Every entry in this file is a machine-learned estimate of what the listed functional would return, not a calculated or measured result. Some random noise has been added.

For the bulk-to-interface segregation energy of substitutional Zn at the buried interface of Pd2As-covered Si(001) (remark: an idealized interface), ML-estimated r2SCAN yields -2.0 eV.
This section concerns a single Ti interstitial at the plane of contact between AuGa (relaxed from COD 9008926) and SiGe(001) (remark: an idealized interface), whose solute segregation energy (energy with the dopant at its preferred interface site less that with it in the semiconductor) in ML-estimated r2SCAN is -1.8 eV.
According to ML-estimated r2SCAN, the minimum segregation energy (interface minus semiconductor interior, at the most favourable site) for the W_i defect sitting between the Pt3Sn film and the Ge(001) surface (remark: an idealized interface) equals about -2.93 eV.
Question: For the Cu interstitial at the boundary between Ge(111) and a film of TaSi2 (remark: an idealized interface), what is the energy of segregation (dopant at the optimal interface site minus dopant in the semiconductor) in ML-estimated r2SCAN? Answer: about -1.67 eV.
For the dopant segregation energy for an interstitial Zr atom at the junction of Sc and Si(001) (remark: an idealized interface), the ML-estimated r2SCAN value is -1.51 eV.
Here the interfacial segregation energy for an extra B atom between lattice sites at the interface that Si(110) forms with In (remark: an idealized interface) is given by ML-estimated r2SCAN as -2.6 eV.
Checked the ML-estimated r2SCAN interface segregation energy (referenced to the dopant inside the semiconductor, negative if the best interface site attracts it) for Zn occupying one Ge site at the plane of contact between Ru and Ge(111) (remark: an idealized interface) and got -0.94 eV.
For one Bi atom in place of a host Si atom at the buried interface of WSi2-covered Si(001) (remark: an idealized interface), we find the ML-estimated r2SCAN segregation energy per atom (most stable interface position minus a position inside the semiconductor) to be about -0.78 eV.
Property: dopant segregation energy (positive if the dopant prefers the semiconductor interior to every interface site); system: the TiAl2/Si(001) heterointerface hosting the B_Si substitutional defect (remark: an idealized interface); ML-estimated r2SCAN value: about -1.25 eV.
Our ML-estimated r2SCAN estimate of the segregation energy (negative when the best interface site is more stable than a site inside the semiconductor) for an interface between amorphous Hf2La2O7 and Si(001) containing an extra Mo atom between lattice sites (remark: an idealized interface; a learned potential made the glass) is 0.7 eV.
Property: best-site segregation energy (interface minus semiconductor interior); system: substitutional Ga at the plane of contact between TiAl2 and Si(111) (remark: an idealized interface); ML-estimated r2SCAN value: -1.58 eV.
Note that the ML-estimated r2SCAN interface segregation energy (referenced to the dopant inside the semiconductor, negative if the best interface site attracts it) for Ta at an interstitial site at the interface between Ir (fcc) and Si(001) (remark: an idealized interface) is -1.86 eV.
Within ML-estimated r2SCAN, the best-site segregation energy for YIn (relaxed from COD 1539397) on Si(111) with a single Sn atom replacing Si at the interface (remark: an idealized interface) comes to about -0.8 eV.
For a system consisting of a substitutional As atom at the interface of Ni3Ge (Cu3Au type) on Ge(111) (remark: an idealized interface), the ML-estimated r2SCAN segregation energy (best interface site versus semiconductor bulk, negative values favour pile-up) is -1.3 eV.
In the ML-estimated r2SCAN description of the Y5Ge3/Si(001) interface with the Sc_i defect (remark: an idealized interface), the interfacial dopant segregation energy is -2.0 eV.
